Values estimated by a neural network.

* TaNi3(010)/Bi2Se3(0001): ML-r²SCAN+rVV10 with HSE06 band edges (remark: this method failed a lab check) n-type Schottky barrier -0.61 eV
* ZrSiTe (space group P4/nmm): ML-r²SCAN+rVV10 αV/3 at 300 K 11.8 ×10⁻⁶ K⁻¹
* Li2Mo2MgHfZr3N8 (space group Cm): ML-r2SCAN rigidity modulus 147 GPa
* Mo(110)/NiGe(210): ML-r²SCAN+rVV10 (remark: this method failed a lab check) interfacial work of separation 3.52 J/m^2